Estimates for ideal, clean interfaces

ML-estimated r²SCAN+rVV10 predicts that Pm-3m ZrRu(110) on Fm-3m CeO2(111) (remark: this method failed a lab check: work of separation) has a work of separation of 2.67 J/m².
ML-estimated r²SCAN+rVV10 gives Pt(110)/K₂MgH₄(001) (remark: this method failed a lab check: work of separation) a work of separation of 2.01 J/m².
ML-estimated r²SCAN+rVV10 predicts that TlBiTe₂(101̄4)/MgSb₂O₆(100) has a work of separation of 0.86 J/m².
ML-estimated r²SCAN+rVV10 gives Fm-3m Cu(110) on Pm-3m ZrRh3(110) a work of separation of 3.73 J/m².
ML-estimated r²SCAN+rVV10 gives CaO(100)/AlN(101̄0) a work of separation of 1.38 J/m².
ML-estimated r²SCAN+rVV10 gives Ti(101̄1)/MoN(101̄0) a work of separation of 5.07 J/m².
ML-estimated r²SCAN+rVV10 predicts that Sr(0001)/TaNi₃(010) has a work of separation of 2.58 J/m².
ML-estimated r²SCAN+rVV10 predicts that InTe(100)/Ni₃N(101̄1) has a work of separation of 2.51 J/m².
ML-estimated r²SCAN+rVV10 gives BaMoO₃(100)/SrS(100) (remark: this method failed a lab check: work of separation) a work of separation of 0.85 J/m².
ML-estimated r²SCAN+rVV10 gives Mo₃Ga(110)/ThN(100) a work of separation of 3.13 J/m².
ML-estimated r²SCAN+rVV10 gives Cr₃C(010)/CoPt(001) a work of separation of 5.84 J/m².
ML-estimated r²SCAN+rVV10 gives P63/mmc Re(0001) on Pm-3m PrB6(111) a work of separation of 3.35 J/m².
ML-estimated r²SCAN+rVV10 gives Pm-3m PrCd(111) on Pm-3m MgAu(100) a work of separation of 2.34 J/m².
ML-estimated r²SCAN+rVV10 gives monoclinic MoO₂(101̄)/β-Co(111) a work of separation of 2.09 J/m².
ML-estimated r²SCAN+rVV10 predicts that RhSi(110) (FeSi type) with a Ce(001) overlayer (remark: this method has passed no lab check, and failed one on pairs that react) has a work of separation of 3.09 J/m².
ML-estimated r²SCAN+rVV10 predicts that MgSc₂S₄(100)/Ba₃GeO(010) has a work of separation of 1.81 J/m².
ML-estimated r²SCAN+rVV10 predicts that Ti(101̄0)/YNbO₄(010) (remark: this method failed a lab check: work of separation) has a work of separation of 2.37 J/m².
ML-estimated r²SCAN+rVV10 gives Ba₂Nb₅O₉(001)/V₂AlC(0001) a work of separation of 2.34 J/m².
ML-estimated r²SCAN+rVV10 predicts that Ni₃P(100)/SnF₃(100) (remark: this method failed a lab check: work of separation) has a work of separation of 0.8 J/m².
ML-estimated r²SCAN+rVV10 gives SrNbO₃(010)/BiSe₂(100) (remark: this method failed a lab check: work of separation) a work of separation of 1.85 J/m².
ML-estimated r²SCAN+rVV10 gives Au(110)/tetragonal YSi₂(101) a work of separation of 2.68 J/m².
ML-estimated r²SCAN+rVV10 predicts that rhombohedral LaAlO₃(011̄2)/RbLaO₂(101̄4) has a work of separation of 0.98 J/m².
ML-estimated r²SCAN+rVV10 gives ZnAl₂O₄(001) (spinel type) with a Cr(110) overlayer (remark: this method failed a lab check: a work of adhesion's change between two substrates) a work of separation of 1.58 J/m².
ML-estimated r²SCAN+rVV10 gives I4/mmm Sr2ZnN2(001) on P-43m Cu3VS4(100) a work of separation of 1.39 J/m².
ML-estimated r²SCAN+rVV10 predicts that OsAs₂(101)/CuScS₂(112̄0) has a work of separation of 1.53 J/m².
ML-estimated r²SCAN+rVV10 gives PbS(100)/TbPO₄(110) a work of separation of 0.46 J/m².
ML-estimated r²SCAN+rVV10 predicts that P6422 TaSi2(0001) on P42/mnm TaO2(100) has a work of separation of 2.1 J/m².
ML-estimated r²SCAN+rVV10 gives AuSn₄(001)/Bi(011̄2) a work of separation of 0.75 J/m².
ML-estimated r²SCAN+rVV10 gives Ta₄AlC₃(0001)/TiTc(100) a work of separation of 5.34 J/m².
ML-estimated r²SCAN+rVV10 predicts that TiB₂(101̄1)/monoclinic Ga₂O₃(100) (remark: this method failed a lab check: work of separation) has a work of separation of 1.15 J/m².
ML-estimated r²SCAN+rVV10 gives Fd-3m MgCu2(100) on Pm-3m SrTl(111) a work of separation of 1.84 J/m².
ML-estimated r²SCAN+rVV10 predicts that RbTbSe₂(0001)/BaAgSb(0001) has a work of separation of 0.87 J/m².